Estimates for ideal, clean interfaces

| formula | functional | work of separation [J m⁻²] |
|---|---|---|
| Ni₃Ge(111) [Pm3̄m]/V(110) [Im3̄m] | ML-r2SCAN+rVV10 | 4.86 |